- amorphous La60P25B15 oxide: ML-r²SCAN+rVV10 (remark: a learned potential made the glass) E 69 GPa
- BeReN$_3$ in C2/m, (100) face, from the bulk band edges: ML-hybrid DFT (HSE06) ionization potential (IP) 6.48 eV
- Eu$_2$(CN$_2$)Cl$_2$ in C2/m: ML-DFT (r2SCAN) shear modulus 18.8 GPa
- Mg$_2$Cd$_3$Si$_3$Ag$_{10}$Ge$_2$S$_{20}$ in Pna2$_1$: ML-DFT (r2SCAN) direction-averaged phonon thermal conductivity of the isotopically pure crystal at 300 K from the Boltzmann transport equation with r2SCAN 0.43 W/mK